| formula | symmetry | case | functional | remark | result |
|---|---|---|---|---|---|
| SnO3 | Fd-3m | - | ML-r2SCAN meta-GGA | - | G 35.6 GPa |
| Al6Pt5 | P1, No. 1 | - | ML-r2SCAN meta-GGA | - | G 72 GPa |
| calcium monosilicide deposited on indium phosphide (110) | - | - | ML-r2SCAN meta-GGA | - | interface energy per unit area -0.45 J/m^2 |
| AuCu deposited on cadmium telluride (001) | - | - | ML-r²SCAN with HSE06 band edges | this method failed a lab check | E_c − E_F at the interface 0.39 eV |
| zinc tin phosphide (110)/calcium monophosphide (10-10) heterointerface | - | - | ML-r²SCAN+rVV10 with HSE06 band edges | - | band offset VBM(ZnSnP2) − VBM(CaP) -0.40 eV |
| Sc3Nb10AgN5 | Pm-3m | - | ML-r2SCAN meta-GGA | - | K_0 201 GPa |
| CaAg(SW4)2 | R3, No. 146 | - | ML-r2SCAN meta-GGA | - | K_0 155 GPa |
| Al0.4375Ga0.5625As0.75P0.25–aluminum arsenide heterointerface on Ge(110) | - | - | ML-HSE06 with spin–orbit coupling | this method failed a lab check | band offset VBM(Al0.4375Ga0.5625As0.75P0.25) − VBM(AlAs) 0.25 eV |
| SmBiW2O9 | Pnma | - | ML-HSE06 hybrid DFT | 4f levels left out | estimated bandgap 4.54 eV |
| melt-quenched amorphous CaSe (atomic ratio Ca:Se = 87:13) | - | - | ML-r²SCAN+rVV10 | a learned potential made the glass | dens. 2.05 g/cm3 |
| Ba3P2Ru2PtO16 (001) | P2, No. 3 | - | ML-r2SCAN meta-GGA | - | ionization potential 5.44 eV |
| Lu8Co9Si15Ni3B5 | Fmm2 | - | ML-r2SCAN meta-GGA | - | estimated bandgap 0.00 eV |
| Sr2Ge3O8 | P63mc | - | ML-HSE06 hybrid DFT | - | heat of formation -2.10 eV per atom |
| Ba2Zr6Ga3SiB9 | Cmmm, No. 65 | - | ML-DFT (PBEsol) | - | heat of formation -0.70 eV per atom |
| BaAl2Se4 | P4/nnc, No. 126 | Cl(Se) defect | ML-HSE06 hybrid DFT | further charges may be stable | (0/+) CTL above the VBM 3.10 eV |
| BaRe2CN | R-3m, No. 166 | - | ML-r2SCAN meta-GGA | - | K_0 176 GPa |